Learned estimates of DFT results for real and hypothetical materials.

BeSiN2 (space group I-42d) by ML-r2SCAN -> stiffness coefficient c11 406 GPa
CrCl2F (space group #71) by ML-HSE06 -> predicted E_g (direct) 3.74 eV
Na2Hf2Sn3O11 (space group Pnma), at 300 K by ML-r2SCAN -> percent of heat-carrying phonon scattering due to four-phonon processes 15.7
barium triselenide (space group #36) by ML-r2SCAN+rVV10 and r2SCAN -> maximum e_33 over all directions 0.30 C/m²
rhodium technetium oxide (Rh2Tc2O7) (space group #12), (110) facet by ML-r2SCAN+U -> filled surface-state level above E_v 0.195 eV
K3NpMo2O10 (space group P-1) by ML-r2SCAN -> bulk modulus divided by modulus of rigidity 2.06
chromium(VI) oxide (space group #129) by ML-r2SCAN -> band gap E_g neglecting spin-orbit coupling (r2SCAN) 1.14 eV
MnIrAg2 intermetallic (space group #225) by ML-r2SCAN -> solar absorptivity of the opaque material 37.6 %
TiTeS (space group #160) by ML-r2SCAN+rVV10 -> Debye characteristic temperature 228 K
RuMgGa2 (space group P4/mmm) by ML-r2SCAN -> largest intraband plasma frequency 6.15 eV
HNi3 (space group #166) by ML-r2SCAN -> λ × ρ_0 8.2 ×10⁻¹⁶ Ω m²
HgInPS (space group #160) by ML-r2SCAN+rVV10 -> vibrational Helmholtz energy A_vib at 1000 K -436 meV/atom
BaFe(PO4)2 (space group P2/m) by ML-r2SCAN+U -> resistivity scaling figure of merit ρλ for the best axis 53.5 ×10⁻¹⁶ Ω m²
lanthanum orthotellurate (space group #14) by ML-r2SCAN with spin–orbit coupling -> linear-in-k valence-band spin-splitting parameter 0.0000 eV Å
Sr3Ge8P14 (space group #14) by ML-r2SCAN -> band gap E_g neglecting spin-orbit coupling (r2SCAN) 1.15 eV
calcium iron oxide (Ca4Fe2O7) (space group #64) by ML-r2SCAN+U -> widest gap in the phonon density of states 24 cm-1
ruthenium aluminum arsenide (Ru6Al5As) (space group #71) by ML-r2SCAN -> largest intraband plasma frequency 6.12 eV
SrFeAsF (space group #129) by ML-r2SCAN and PBEsol+U -> RI 3.66
Co3Ag2Ge4P3S12 (space group P-4) by ML-r2SCAN shifted to the HSE06 gap -> direct-transition absorption onset at α = 1 × 10⁴ cm⁻¹ 2.33 eV
Mg2Cu7BTe6S4 (space group #164) by ML-r2SCAN -> max. atomic moment 0.131 μB
silver magnesium indium sulfide (Ag2MgIn2S5) (space group #8) by ML-r2SCAN -> ionic dielectric constant ε_ion 3.17
Zr9Ti3Ga4Hg2Se4 (space group #62) by ML-r2SCAN+rVV10 -> predicted E_g (direct) 0.33 eV
ZrPdIn (space group Cmcm) by ML-r2SCAN -> V/N 19.5 Å^3/atom
thallium uranium palladium oxide (Tl2UPdO) (space group #123) by ML-r2SCAN -> λ × ρ_0 26.0 ×10⁻¹⁶ Ω m²